At the ML-DFT (r2SCAN) level, orthorhombic Fe<sub>13</sub>Cu<sub>3</sub> (Amm2) shows a bare plasma frequency ω<sub>pl</sub> of 5.7 eV.
According to ML-DFT (r2SCAN), orthorhombic SrNi<sub>4</sub>Cu<sub>8</sub> (Imm2) has a bare plasma frequency ω<sub>pl</sub> of 4.0 eV.
At the ML-DFT (r2SCAN) level, tetragonal Lu<sub>2</sub>MgAl<sub>9</sub> (P4/mmm) shows a bare plasma frequency ω<sub>pl</sub> of 5.8 eV.
At the ML-DFT (r2SCAN) level, tetragonal Ir<sub>3</sub>PtSn<sub>4</sub> (P4/mmm) shows a bare plasma frequency ω<sub>pl</sub> of 5.6 eV.
At the ML-DFT (r2SCAN) level, monoclinic YLa<sub>3</sub>Ac (P2<sub>1</sub>) shows a bare plasma frequency ω<sub>pl</sub> of 2.3 eV.
According to ML-DFT (r2SCAN), orthorhombic Fe<sub>5</sub>Co<sub>6</sub>Cu<sub>5</sub>Ge<sub>4</sub> (Pmmm) has a bare plasma frequency ω<sub>pl</sub> of 4.4 eV.
According to ML-DFT (r2SCAN), cubic Ta<sub>4</sub>PtRhAu (Pm-3n) has a bare plasma frequency ω<sub>pl</sub> of 3.4 eV.
According to ML-DFT (r2SCAN), rhombohedral Zn<sub>2</sub>Pt<sub>6</sub>P (R-3m) has a bare plasma frequency ω<sub>pl</sub> of 4.2 eV.
At the ML-DFT (r2SCAN) level, tetragonal BaSr<sub>2</sub>Pd<sub>2</sub> (P4/mbm) shows a bare plasma frequency ω<sub>pl</sub> of 1.7 eV.
According to ML-DFT (r2SCAN), tetragonal V<sub>2</sub>CoNi (P4/mmm) has a bare plasma frequency ω<sub>pl</sub> of 5.4 eV.
At the ML-DFT (r2SCAN) level, CaMg9O2 (I41/amd) shows a bare plasma frequency ω<sub>pl</sub> of 3.4 eV.
According to ML-DFT (r2SCAN), monoclinic BaInZn<sub>4</sub> (C2/m) has a bare plasma frequency ω<sub>pl</sub> of 4.3 eV.
According to ML-DFT (r2SCAN), hexagonal SrCu<sub>6</sub>SiP<sub>3</sub> (P-6m2) has a bare plasma frequency ω<sub>pl</sub> of 3.8 eV.
At the ML-DFT (r2SCAN) level, hexagonal Ca<sub>2</sub>Pd<sub>3</sub>Rh (P6<sub>3</sub>/mmc) shows a bare plasma frequency ω<sub>pl</sub> of 3.3 eV.
According to ML-DFT (r2SCAN), orthorhombic Ru<sub>3</sub>PdAl<sub>4</sub> (Pmmm) has a bare plasma frequency ω<sub>pl</sub> of 5.4 eV.
At the ML-r2SCAN+rVV10, from the Fermi surface level, NaVTe2 (Cmmm) shows a ⟨ħω_p⟩ of 1.3 eV.